{"compound": "a-Ge15Si41Te44", "method": "ML-r2SCAN with HSE06's shift", "remark": "a learned potential made the glass; this method failed a lab check", "predicted Tauc gap energy E_T [eV]": 0.9}
{"compound": "amorphous 32.9Ta2O5·32.9TiO2·24.3BaO·10Nb2O5", "method": "ML-r2SCAN with HSE06's shift", "remark": "a learned potential made the glass; this method failed a lab check", "predicted Tauc gap energy E_T [eV]": 4.4}
{"compound": "amorphous 41Ta2O5·40Al2O3·19Nb2O5", "method": "ML-r2SCAN with HSE06's shift", "remark": "a learned potential made the glass; this method failed a lab check", "predicted Tauc gap energy E_T [eV]": 4.5}
{"compound": "amorphous Zr oxynitride with 52% N", "method": "ML-r2SCAN with HSE06's shift", "remark": "a learned potential made the glass; this method failed a lab check", "predicted Tauc gap energy E_T [eV]": 2.9}
{"compound": "amorphous 58.5Ga2O3·24.4TiO2·13SiO2·4.1Al2O3", "method": "ML-r2SCAN with HSE06's shift", "remark": "a learned potential made the glass; this method failed a lab check", "predicted Tauc gap energy E_T [eV]": 4.2}
{"compound": "a-In42Si12Se46", "method": "ML-r2SCAN with HSE06's shift", "remark": "a learned potential made the glass; this method failed a lab check", "predicted Tauc gap energy E_T [eV]": 0.8}
{"compound": "amorphous Si80Zr8Fe8La4 oxide", "method": "ML-r2SCAN with HSE06's shift", "remark": "a learned potential made the glass; this method failed a lab check", "predicted Tauc gap energy E_T [eV]": 5.6}
{"compound": "amorphous Ge11P11Se67Te11", "method": "ML-r2SCAN with HSE06's shift", "remark": "a learned potential made the glass; this method failed a lab check", "predicted Tauc gap energy E_T [eV]": 1.4}
{"compound": "amorphous Si54Al43Y3 oxynitride with 74% N", "method": "ML-r2SCAN with HSE06's shift", "remark": "a learned potential made the glass; this method failed a lab check", "predicted Tauc gap energy E_T [eV]": 4.6}
{"compound": "amorphous Sn80B20 oxynitride with 82% N", "method": "ML-r2SCAN with HSE06's shift", "remark": "a learned potential made the glass; this method failed a lab check", "predicted Tauc gap energy E_T [eV]": 1.7}
{"compound": "amorphous Si46Y40Al14 oxynitride with 59% N", "method": "ML-r2SCAN with HSE06's shift", "remark": "a learned potential made the glass; this method failed a lab check", "predicted Tauc gap energy E_T [eV]": 4.1}
{"compound": "amorphous Y59Bi41 oxynitride with 63% N", "method": "ML-r2SCAN with HSE06's shift", "remark": "a learned potential made the glass; this method failed a lab check", "predicted Tauc gap energy E_T [eV]": 2.3}
{"compound": "amorphous 84P2O5·16B2O3", "method": "ML-r2SCAN with HSE06's shift", "remark": "a learned potential made the glass; this method failed a lab check", "predicted Tauc gap energy E_T [eV]": 7.4}
{"compound": "amorphous 58.8ZrO2·17.6La2O3·23.5TiO2", "method": "ML-r2SCAN with HSE06's shift", "remark": "a learned potential made the glass; this method failed a lab check", "predicted Tauc gap energy E_T [eV]": 4.6}
{"compound": "amorphous 72.6HfO2·11.7Al2O3·15.6MgO", "method": "ML-r2SCAN with HSE06's shift", "remark": "a learned potential made the glass; this method failed a lab check", "predicted Tauc gap energy E_T [eV]": 5.6}
{"compound": "amorphous 63.9PbO·21.1Bi2O3·15La2O3", "method": "ML-r2SCAN with HSE06's shift", "remark": "a learned potential made the glass; this method failed a lab check", "predicted Tauc gap energy E_T [eV]": 2.8}